Predictions of a model fitted to DFT for real and hypothetical materials:

| compound | space group | case | theory | remark | result |
|---|---|---|---|---|---|
| (10-1) Ca<sub>2</sub>Cd<sub>5</sub>Si<sub>8</sub>O<sub>22</sub>F<sub>2</sub> surface | C2/m, No. 12 | from the bulk band edges | ML-r2SCAN | - | ionization potential (IP) 7.5 eV |
| β-Al<sub>0.5</sub>In<sub>0.25</sub>Ga<sub>1.25</sub>O<sub>3</sub>/β-AlGaO<sub>3</sub> interface on β-Al<sub>0.25</sub>Ga<sub>1.75</sub>O<sub>3</sub>(010) | - | - | an ML model of a dielectric-dependent hybrid + SOC | this method failed a lab check | conduction band offset ΔE<sub>c</sub> (positive if lower in β-Al<sub>0.5</sub>In<sub>0.25</sub>Ga<sub>1.25</sub>O<sub>3</sub>) 0.9 eV |
| BaCa<sub>7</sub>As<sub>2</sub>O<sub>13</sub> | P2<sub>1</sub>, No. 4 | - | ML-r2SCAN | - | shear modulus 59 GPa |
| CaGdAlO4 | I4mm | at 300 K | ML-r2SCAN | - | isotopically pure lattice thermal conductivity 7 W/m·K |
| (10-11) LaGaUO<sub>6</sub> surface | P-31c, No. 163 | from the bulk band edges | ML-r2SCAN | - | ionization potential (IP) 6.8 eV |
| CsNdTa<sub>2</sub>O<sub>7</sub> | P4/mmm, No. 123 | Ho substituting for Nd, Δμ at the growth limit of lowest defect ΔH<sub>f</sub> | ML-r2SCAN with HSE06 band edges | further charges may be stable | energy of defect formation with the Fermi level at the gap centre 0.2 eV |
| crystalline ZnTiN<sub>2</sub>–a-SiO<sub>2</sub> interface | - | - | ML-r2SCAN | a learned potential made the glass | work of adhesion W<sub>ad</sub> for rigid separation 1.2 J m-2 |
| (111) Mn<sub>2</sub>ZnFe surface | Fm-3m, No. 225 | - | ML-r2SCAN | - | work function φ 3.9 eV |